Surrogate-model predictions

Compound	Method	Remark	Work of separation [J m-2]
ErMg(100)/HfC(100) junction	ML-predicted r2SCAN+rVV10	-	2.35
Pm-3m RuAl(110) on Fm-3m Rb2O(100)	ML-predicted r2SCAN+rVV10	this method failed a lab check: work of separation	0.55
ThP(100)/MgSc2S4(110) junction	ML-predicted r2SCAN+rVV10	this method failed a lab check: work of separation	0.95
Cu2ZnSiTe4(110)/BaSnO3(100) junction	ML-predicted r2SCAN+rVV10	-	0.77
Ni3B(001)/Po(100) junction	ML-predicted r2SCAN+rVV10	-	2.03
NaErS2(10-14)/CoAsS(100) junction	ML-predicted r2SCAN+rVV10	-	0.74
DyH2(111)/LaAsTe(101) junction	ML-predicted r2SCAN+rVV10	this method failed a lab check: work of separation	0.88
tetragonal MoO2(001)/Cs2TeBr6(100) junction	ML-predicted r2SCAN+rVV10	this method failed a lab check: work of separation	0.4
Pm-3m ThTe(111) on P6/mmm LaCu2(0001)	ML-predicted r2SCAN+rVV10	-	2.33
TmIn3(100)/TiW(100) [bcc (100)] junction	ML-predicted r2SCAN+rVV10	-	3.43
BaAg2(011)/Ta2C(0001) junction	ML-predicted r2SCAN+rVV10	-	1.97
K2HgO2(001)/HgCdTe2(100) [zincblende (110)] junction	ML-predicted r2SCAN+rVV10	-	0.25
Ni(001) on K-ended KMgF3(001) (cubic perovskite structure)	ML-predicted r2SCAN+rVV10	this method failed a lab check: a work of adhesion's change between two substrates	0.36
Nb(100)/NiSi2(111) junction	ML-predicted r2SCAN+rVV10	-	4.05
Fm-3m NdSb(100) on P-6m2 WN(0001)	ML-predicted r2SCAN+rVV10	-	2.98
R-3c NaNO3(11-20) on P-3m1 CaZn2P2(0001)	ML-predicted r2SCAN+rVV10	-	0.44
LaMg(100)/HoMg(100) junction	ML-predicted r2SCAN+rVV10	-	1.66
NdS(100)/BP(100) junction	ML-predicted r2SCAN+rVV10	this method failed a lab check: work of separation	1.82
HfB2(0001)/IrF3(01-12) junction	ML-predicted r2SCAN+rVV10	this method failed a lab check: work of separation	3.82
P63/mmc Hf3Al3C5(0001) on Pm-3m PaIr3(100)	ML-predicted r2SCAN+rVV10	-	4.63
P6/mmm HfB2(0001) on Fm-3m HgF2(110)	ML-predicted r2SCAN+rVV10	this method failed a lab check: work of separation	5.49
Sr(001) on TiSi2(001) (C49 structure)	ML-predicted r2SCAN+rVV10	this method has passed no lab check, and failed one on pairs that react	1.43
YRh2(111)/rhombohedral Al2O3(0001) junction	ML-predicted r2SCAN+rVV10	this method failed a lab check: work of separation	2.43
CdTe(111)B/BeO(0001)A junction	ML-predicted r2SCAN+rVV10	-	0.66